Surrogate-model predictions

Task: estimate the ML-predicted HSE06 result for Ni_Al bound to a nearest-neighbour Al vacancy [-2] in Al2O3 (θ-phase).
Answer: hopping barrier for long-range diffusion 2.72 eV

Task: estimate the surrogate HSE06 result for Ni on Al's site next to interstitial Mn in wurtzite AlN.
Answer: E_B (neutral) 3.26 eV

Task: estimate the ML-estimated HSE06 result for N occupying one O site directly beside the Mg-on-Ge substitution in quartz-type GeO2.
Answer: E_B (neutral) 2.01 eV

Task: estimate the ML-HSE06 result for a complex of gallium in place of one indium atom and the phosphorus vacancy in zinc-blende InP.
Answer: binding energy for E_F pinned at mid-gap 0.2 eV